Surrogate-model predictions for materials that may not exist (not calculations).

ML-r²SCAN+rVV10 gives monoclinic Pd2Hg3Cu8In6Se23 (space group Cm) a shear modulus of 14.9 GPa.
ML-DFT-r2SCAN predicts that trigonal MgSb4Te7 (space group P-3m1) has a shear modulus of 16.0 GPa.
ML-DFT-r2SCAN gives tetragonal ordered Sr0.8Ca0.2Cs (space group P4/mmm) a shear modulus of 4.51 GPa.
ML-DFT-r2SCAN gives tetragonal Pt9Mg7 (space group P4/mmm) a shear modulus of 63 GPa.
ML-DFT-r2SCAN gives tetragonal ordered V4Ge0.5Si4.5As3 (space group P4mm) a shear modulus of 135 GPa.
ML-DFT-r2SCAN predicts that Rh2Pd5 (space group P63/mmc) has a shear modulus of 64 GPa.
ML-DFT-r2SCAN predicts that tetragonal RhEuLaO4 (space group I4mm) has a shear modulus of 67 GPa.
ML-r²SCAN+rVV10 gives WSeO (space group R3m) a shear modulus of 48.1 GPa.
ML-r²SCAN+rVV10 gives orthorhombic Y4BiSe3 (space group Pmmm) a shear modulus of 40.9 GPa.
ML-r²SCAN+rVV10 gives monoclinic Sc2B3IrS9 (space group P2_1/c) a shear modulus of 32.1 GPa.
ML-r²SCAN+rVV10 predicts that NaLi2Ca8Cu2Si4I2Cl3 (space group R-3m) has a shear modulus of 27.0 GPa.
ML-DFT-r2SCAN predicts that monoclinic Pd2Hf2B3 (space group C2/m) has a shear modulus of 113 GPa.